Rough figures, taken from calculations and perturbed at random

Formula	Case	Theory	(-1/0) level relative to the valence band maximum [eV]
baddeleyite-type HfO2	Al-Nb pair (Al_Hf–Nb_Hf)	approximate HSE06 hybrid DFT	4.35